Output of a DFT surrogate (not simulated directly):

We ran ML-r2SCAN on a (0001) slab of rhombohedral PbScO$_2$ in R$\bar{3}$m, rhombohedral and found that its work function is 3.57 eV. We ran ML-r2SCAN on a (013) slab of orthorhombic CoIr$_2$Sn$_3$ in Amm2, orthorhombic and found that its work function is 4.53 eV. When a (0001) slab of hexagonal Ac$_5$In$_3$Ge in P6$_3$/mcm, hexagonal is calculated with ML-r2SCAN, the work function is 2.83 eV. We ran ML-r2SCAN on a (100) slab of tetragonal YCr$_2$Se$_4$ in I4$_1$/amd, tetragonal and found that its work function is 4.56 eV. We ran ML-r2SCAN on a (211) slab of tetragonal BaPd$_2$Au$_4$ in I4/mmm, tetragonal and found that its work function is 3.83 eV. We ran ML-r2SCAN+rVV10 on a (11$\bar{2}$0) slab of hexagonal YScAu in P$\bar{6}$2m, hexagonal and found that its work function is 3.14 eV. We ran ML-r2SCAN+rVV10 on a (100) slab of orthorhombic Sn$_2$TeS$_2$ in Ama2, orthorhombic and found that its work function is 4.91 eV. We ran ML-r2SCAN on a (10$\bar{1}$4) slab of rhombohedral Ca$_3$Ta$_3$MoN$_8$ in R$\bar{3}$m, rhombohedral and found that its work function is 2.58 eV. When the (103) surface of La2SbTe3 in Immm is calculated with ML-RPBE, the work function is 3.90 eV. We ran ML-r2SCAN on a (001) slab of tetragonal W$_2$ZnGa in P4/nmm, tetragonal and found that its work function is 4.09 eV. We ran ML-r2SCAN on a (210) slab of tetragonal Lu$_2$IrB$_2$ in P4/mbm, tetragonal and found that its work function is 3.58 eV. When a (10$\bar{1}$0) slab of hexagonal YCo$_2$H$_6$ in P6/mmm, hexagonal is calculated with ML-r2SCAN, the work function is 3.54 eV. When a (11$\bar{1}$) slab of monoclinic Hf$_2$PdAl in P2$_1$/c, monoclinic is calculated with ML-r2SCAN, the work function is 4.08 eV. We ran ML-r2SCAN on the (110) surface of Hf6Si5Ir6 in I4/m and found that its work function is 3.84 eV. We ran ML-r2SCAN on a (0001) slab of hexagonal Zr$_5$Ir$_3$ in P6$_1$22, hexagonal and found that its work function is 3.47 eV. When a (112) slab of tetragonal YRuPtSi$_2$ in I$\bar{4}$m2, tetragonal is calculated with ML-r2SCAN, the work function is 4.40 eV.